Machine-learning estimates, not calculations

At the ML-predicted r2SCAN level, In_int in the +1 charge state in zinc-blende ZnTe shows a migration barrier of 1.12 eV.
At the surrogate HSE06 level, a nearest-neighbor pair of an In atom at an interstitial site and Si in place of one O atom in bixbyite In2O3 (space group Ia-3) (remark: shallow levels aren't counted) shows a position of the +5/+3 level above the VBM of 1.1 eV.
According to ML-estimated HSE06, Hf on B's site next to Sb on B's site in c-BN has a binding energy (positive if they attract) (Hf_B(+1) + Sb_B(+1) → Hf_B–Sb_B(+2)) of -0.32 eV.
According to estimated HSE06, Ag replacing a Si atom next to I replacing a Si atom in silicon has an energy lowering upon pairing, Ag_Si(0) + I_Si(+1) → Ag_Si–I_Si(+1) of 2.43 eV.
At the surrogate HSE06 level, a nearest-neighbor pair of an extra, interstitial C atom and Ga replacing a N atom in 2H-AlN shows a binding energy for Ga_N(0) + C_i(0) → Ga_N–C_i(0) of 2.17 eV.
At the surrogate HSE06 level, the Ge_Hf-F_i complex in HfSiO4 (space group I41/amd) shows a fixed-charge binding energy (q = 0) of 0.52 eV.
According to surrogate HSE06, a single Cl interstitial immediately neighbouring the Hf_Zr substitutional defect in monoclinic ZrO2 has a E_B (neutral) of 0.03 eV.
At the surrogate r2SCAN level, Cl substituting As and migrating via a As vacancy in charge state +3 in AlAs (space group F-43m) (zinc-blende) shows a hopping barrier for long-range diffusion of 2.37 eV.